# A fitted model's guesses for known or invented materials (not calculations)

With ML-DFT-r2SCAN, we obtain for triclinic AgHfO<sub>4</sub> [P-1] (for T = 300 K) an isotopically pure lattice thermal conductivity of 7.3 W/(m K).
With ML-DFT-r2SCAN, we obtain for tetragonal KRbNdTaO<sub>5</sub> [P4/nmm] (for T = 300 K) an isotopically pure lattice thermal conductivity of 2.16 W/(m K).
Calculations on Hf2Ge2PtO10 [Fddd] (at 300 K) with ML-DFT-r2SCAN yield an isotopically pure lattice thermal conductivity of 11.7 W/(m K).
Calculations on trigonal CaPbTeO<sub>6</sub> [P-31c] (for T = 300 K) with ML-DFT-r2SCAN yield an isotopically pure lattice thermal conductivity of 6.4 W/(m K).
With ML-DFT-r2SCAN, we obtain for Yb2Si5N8 [Pmn21] a mean lattice thermal conductivity with one isotope of each element at 300 K by the Boltzmann equation in r2SCAN of 5.3 W/(m K).
Calculations on orthorhombic SrGaB<sub>3</sub>O<sub>7</sub> [Cmme] (for T = 300 K) with ML-DFT-r2SCAN yield an isotopically pure lattice thermal conductivity of 10.7 W/(m K).
Calculations on orthorhombic K<sub>2</sub>ZnTe<sub>2</sub> [Ibam] (for T = 300 K) with ML-r2SCAN+rVV10 yield an isotopically pure lattice thermal conductivity of 1.13 W/(m K).
Calculations on triclinic K<sub>3</sub>LiMgP<sub>14</sub> [P1] with ML-DFT-r2SCAN yield a mean lattice thermal conductivity with one isotope of each element at 300 K by the Boltzmann equation in r2SCAN of 0.35 W/(m K).